Estimated by a model fitted to DFT

Within surrogate r2SCAN+rVV10, Fm-3m Pt(110) on Fddd RuAl2(111) (remark: this method failed a lab check: work of separation) is found to have an ideal work of separation (W_sep) of 5.11 J m⁻².